Estimates, from a fitted model

Columns: ML-estimated lattice constant c [nm]; ML-estimated Debye temperature [K]
AgRuO4 (I41/a), 1.102 192
rhombohedral AgAlGeO₄ (R-3), 0.965 330
trigonal SrBe₂Te₂ (P-3m1), 1.238 252
hexagonal Tb₆Mn(SiTe₇)₂ (P6₃), 0.695 190
tetragonal EuCrAsO (P4/nmm), 1.047 277
tetragonal NdGa₀.₇Al₀.₄₃Ge₀.₈₈ (I4₁md), 1.570 352
tetragonal SePd₃ (I4/mmm), 0.650 218
rhombohedral CuFe₀.₉Mn₀.₁O₂ (R-3m), 1.890 418